A machine-learned model estimated all of the following values to approximate the stated functional; they are not calculations or measurements. Some random noise has been added.

The ML-predicted r2SCAN number for the work of separation after relaxation of the Pt(111)/andalusite-type Al2SiO5(101) junction incorporating a sheet density of 1.3e15 Ti atoms per cm² (remark: not checked against measurements) is about 1.0 J/m2.
[ML-predicted r2SCAN+rVV10] The relaxed work of adhesion for SrO(110) (rock salt structure) covered first with Zr at 0.82 monolayer coverage and then with Ir(111) (remark: this method failed a lab check: a work of adhesion's change between two substrates) is about 2.23 J/m2.
System: X1 oxyorthosilicate-type La2SiO5(100) coated with Co(0001), with Cr impurities at 7.6e14 cm⁻² at the boundary (remark: not checked against measurements); functional: ML-predicted r2SCAN; separation energy per unit area (after relaxation, impurity kept on the side that minimizes the energy): 1.58 J/m2.
Entry for an interface holding 4.6e14 atoms/cm² of C between Bi(0001) and MoSi2(101) (molybdenum disilicide structure) (remark: this method has passed no lab check, and failed one on pairs that react): ML-predicted r2SCAN+rVV10 relaxed work of adhesion = about 0.6 J/m².
With ML-predicted r2SCAN, the work of adhesion (energy per area to part the interface into relaxed surfaces, leaving the impurity where the energy is lower) for Re(0001) deposited over 8.1 atoms of Cl per square nanometre on WO3(010) (monoclinic tungsten trioxide structure) (remark: not checked against measurements) is about 0.1 J/m2.
The predicted relaxed adhesion energy (work per area to split the interface, minimized over which surface keeps the impurity) for C-ended WC(0001) (tungsten carbide structure) coated with Zn(0001), with H at a coverage of 0.22 ML at the boundary (remark: this method has passed no lab check, and failed one on pairs that react), using ML-predicted r2SCAN+rVV10, is about 2.04 J/m2.
Modelling Mg(0001)/FeB-type TiB(101) with 0.92 ML of O between film and substrate (remark: this method has passed no lab check, and failed one on pairs that react) with ML-predicted r2SCAN+rVV10, one finds that the work of adhesion (energy per area to part the interface into relaxed surfaces, leaving the impurity where the energy is lower) is 1.07 J/m².
Going by ML-predicted r2SCAN+rVV10, the interfacial work of separation for the Ir(111)/baddeleyite-type ZrO2(111) junction incorporating C at an areal density of 2.0 nm^-2 (remark: this method failed a lab check: a work of adhesion's change between two substrates) should be 1.23 J/m2.
Next is the TiN(001)/ZrO2(210) (polar orthorhombic hafnia structure) boundary decorated with B at a coverage of 0.54 ML (remark: this method failed a lab check: a work of adhesion's change between two substrates), where ML-predicted r2SCAN+rVV10 puts the work of separation (relaxed separated slabs minus the joined interface, per unit area, with the impurity on its preferred side) at about 1.2 J/m2.
Q: What is the ML-predicted r2SCAN work of separation (relaxed separated slabs minus the joined interface, per unit area, with the impurity on its preferred side) for the interface between Ir(111) and Sr-ended orthorhombic perovskite-type SrHfO3(010) containing O at 0.80 monolayer coverage (remark: not checked against measurements)? A: 0.9 J/m2.
For reference, the ML-predicted r2SCAN relaxed separation work for Ir(111) on antifluorite-type Na2O(111) with O at 11.5 atoms per nm² trapped beneath the film (remark: not checked against measurements) is about 0.6 J/m2.
Here the relaxed work of separation (impurity left on the energetically preferred surface) for Tl(0001) on ζ-Fe2N-type Mo2C(110) with C at a coverage of 0.64 ML between them (remark: this method has passed no lab check, and failed one on pairs that react) is given by ML-predicted r2SCAN+rVV10 as 1.5 J/m².
The ML-predicted r2SCAN+rVV10 data give the separation energy per unit area (after relaxation, impurity kept on the side that minimizes the energy) for the Ir(111)/GeO2(0001) (quartz structure) boundary decorated with 2.4e14 atoms/cm² of O (remark: this method failed a lab check: a work of adhesion's change between two substrates) as about 0.3 J/m².
Entry for Pb(001) in contact with Ta-ended TaB2(0001) (aluminium diboride structure) across an interface containing an amount of O equivalent to 1.12 ML (remark: this method has passed no lab check, and failed one on pairs that react): ML-predicted r2SCAN+rVV10 relaxed separation work = 0.98 J/m2.
According to ML-predicted r2SCAN+rVV10, the interfacial work of separation for the Cu(111)/Ni2Si(210) (Co2Si structure) interface after the addition of 6.4e14 atoms/cm² of B (remark: this method has passed no lab check, and failed one on pairs that react) equals 3.55 J/m2.
Question: For a layer of Os(0001) on a substrate of wurtzite-type BeO(11-20) with Cl impurities at 1.2e15 cm⁻² sandwiched between them (remark: not checked against measurements), what is the relaxed separation work in ML-predicted r2SCAN? Answer: 0.15 J/m2.
